Values estimated by a neural network for known or invented materials (not first-principles results)

LaMgZrSbAuO₈ (P1̄) by ML-r²SCAN => effective mass of a hole (m*h) 7.2 m_e